These calculated values have been blurred a little, so none is exact

approximate DFT-HSE06 run on SiC (space group P63mc), Al migration by the interstitial mechanism, 4H, charge +1 finished: migration energy barrier Em parallel to the (0 0 1) plane = 1.69 eV